Estimates for ideal, clean interfaces

Compound	Method	Remark	Work of separation [J/m²]
Cmc21 MoP2(010) on Pbcn V2C(010)	ML-estimated r2SCAN+rVV10	-	2.96
PtSn2 (111)/TaC (100) stack	ML-estimated r2SCAN+rVV10	-	1.07
Li3TaO4 (001)/Cu2ZnGeTe4 (100) stack	ML-estimated r2SCAN+rVV10	-	0.28
LaBO3 (011)/SrGa4O7 (100) stack	ML-estimated r2SCAN+rVV10	-	1.84
Sc2C (0001)/CoSi2 (111) stack	ML-estimated r2SCAN+rVV10	-	3.43
Pnma Ni3B(010) on P6/mmm TiB2(10-11)	ML-estimated r2SCAN+rVV10	-	5.17
Tb (0001)/RbYS2 (10-14) stack	ML-estimated r2SCAN+rVV10	this method failed a lab check: work of separation	0.97
TaC (100)/CuSe2 (101) stack	ML-estimated r2SCAN+rVV10	-	1.24
NiGe (101)/HfSi (001) stack	ML-estimated r2SCAN+rVV10	-	3.1
V3Si (100)/OsSi (110) stack	ML-estimated r2SCAN+rVV10	this method failed a lab check: work of separation	4.37
Pnma Co2Si(001) on I4/mcm W5Si3(110)	ML-estimated r2SCAN+rVV10	-	4.38
NbRu (101)/Ba3SnO (111) stack	ML-estimated r2SCAN+rVV10	-	2.15
Cs2O (0001)/Ba2PbO4 (110) stack	ML-estimated r2SCAN+rVV10	-	0.49
Na (100)/YPt2 (100) stack	ML-estimated r2SCAN+rVV10	-	1.34
Ca (111)/Ta-terminated TaB2 (0001) (aluminium diboride type)	ML-estimated r2SCAN+rVV10	this method has passed no lab check, and failed one on pairs that react	2.14
La10Si8O3 (10-10)/BaPd (010) stack	ML-estimated r2SCAN+rVV10	-	1.08